Throughout this document, values are a machine-learned model's estimates of what the named functional would produce, not calculations or measurements. Some random noise has been added.

For the NiAl(110)/BeAl2O4(100) (olivine structure) boundary decorated with Cr impurities at 1.0e15 cm⁻² (remark: this method failed a lab check: a work of adhesion's change between two substrates), we find the surrogate r2SCAN+rVV10 work of adhesion (energy per area to part the interface into relaxed surfaces, leaving the impurity where the energy is lower) to be 2.2 J/m2.
For the interface between Cd(0001) and molybdenum disilicide-type MoSi2(110) containing 1/4 ML of S (remark: this method has passed no lab check, and failed one on pairs that react), we find the surrogate r2SCAN+rVV10 relaxed separation work to be about 0.53 J/m².
This section concerns substitutional Be on the Si site at the interface of V3Si (A15) on SiGe(110) (remark: an idealized interface), whose interface segregation energy (lowest-energy interface site minus semiconductor bulk site) in surrogate r2SCAN is -1.26 eV.
Note on interstitial Al directly beside a vacancy left by a missing O atom in ZrSiO4 (remark: all defects neutral): pairwise binding energy with surrogate HSE06 is 2.2 eV.
Surrogate HSE06 | the Na_i defect added to a vacancy decorated with four P on adjacent substitutional sites in Si (Fd-3m) | interstitial trapping energy (energy before capture minus energy after, neutral charge states throughout) | 3.28 eV
At the surrogate r2SCAN+rVV10 level, the relaxed separation energy per unit area for NiAl(110)/B-ended aluminium diboride-type ZrB2(0001) with 1.2e15 O atoms per square centimetre between film and substrate (remark: this method has passed no lab check, and failed one on pairs that react) is 1.2 J/m².
